# Machine-learning estimates for known or invented materials

According to ML-RPBE, a (010)-oriented Al5ZnIr6 surface in #65 has an adsorption energy of H by RPBE of -0.5 eV.
At the ML-RPBE level, the (013) surface of ScVB2 in Amm2 shows an adsorption energy of N by RPBE of -2.3 eV.
According to ML-RPBE, a (11-21)-oriented Rh3LuB2 surface in #191 has an adsorption energy of Cl by RPBE of -1.8 eV.
According to ML-DFT-r2SCAN, the (111) surface of Ru2NbAl in Fm-3m has an adsorption energy of CO by r2SCAN of -2.5 eV.